1. PbS(110)/PtO2(110) heterojunction: ML-r2SCAN+rVV10 with HSE06 band edges VBM of PbS relative to PtO2 1.09 eV
2. Ta(110) on GeO2(110) (rutile structure): ML-r2SCAN+rVV10 (remark: this method failed a lab check) work of separation 2.83 J m-2